- BiSmO3 (010) surface in P-1, from the bulk band edges: ML-r2SCAN (remark: 4f levels left out) IP 5.02 eV
- NdP3O9·3H2O in P-6, (21-30) surface, from the bulk band edges: ML-r2SCAN (remark: 4f levels left out) IP 7.87 eV
- Ti2CaBaO6 (100) surface in I4mm, from the bulk band edges: ML-r2SCAN IP 6.25 eV
- HfS3 in Cmcm, (010) surface, from the bulk band edges: ML-r2SCAN+rVV10 IP 6.06 eV
- Na2Rb2SiO4 (010) surface in Pbca, from the bulk band edges: ML-HSE06 IP 3.72 eV
- CuSr2Ge2O7 (201) surface in P-42_1m, from the bulk band edges: ML-r2SCAN IP 5.78 eV
- Cd2Zn2S3Se in C2, (30-1) surface, from the bulk band edges: ML-HSE06 IP 6.57 eV
- Cu3V2O8 (001) surface in P-1, from the bulk band edges: ML-r2SCAN IP 6.77 eV
- Ca2Fe(AsO4)2·4H2O in P-1, (100) surface, from the bulk band edges: ML-r2SCAN+U IP 5.41 eV
- RbTlSnTeS2 in Pnma, (102) surface, from the bulk band edges: ML-r2SCAN IP 4.62 eV
- GaRbSe3 (111) surface in P2_1/c, from the bulk band edges: ML-r2SCAN+rVV10 IP 4.89 eV
- Be12MgC5N2 (0001) surface in P-3m1, from the bulk band edges: ML-HSE06 IP 3.62 eV
- SrGa2SeS3 in Fddd, (210) surface, from the bulk band edges: ML-r2SCAN+rVV10 IP 6.22 eV
- InZn2AgS4 (20-1) surface in Cm, from the bulk band edges: ML-r2SCAN+rVV10 IP 5.57 eV
- YEr2ScSe2O12 in P312, (0001) surface, from the bulk band edges: ML-HSE06 (remark: 4f levels left out) IP 7.99 eV
- IrCuSiS4 (101) surface in Imma, from the bulk band edges: ML-HSE06 IP 5.81 eV
- AlInO2 (010) surface in Pna2_1, from the bulk band edges: ML-r2SCAN IP 5.28 eV
- SrMgSbF in P4/nmm, (100) surface, from the bulk band edges: ML-HSE06 IP 4.02 eV
- K2PtC4N4 (001) surface in Imma, from the bulk band edges: ML-HSE06 IP 6.70 eV
- MnRb2S2 (100) surface in Ibam, from the bulk band edges: ML-r2SCAN+rVV10 IP 2.70 eV
- Al7Ge2P7 (10-14) surface in R3m, from the bulk band edges: ML-r2SCAN+rVV10 IP 5.07 eV
- C16H16N2O4S (001) surface in P2_1, from the bulk band edges: ML-r2SCAN IP 5.59 eV
- Mg3K2CsH9 (010) surface in P1, from the bulk band edges: ML-HSE06 IP 4.99 eV
- C18H28N4O2S2Si (10-1) surface in P-1, from the bulk band edges: ML-HSE06 IP 5.42 eV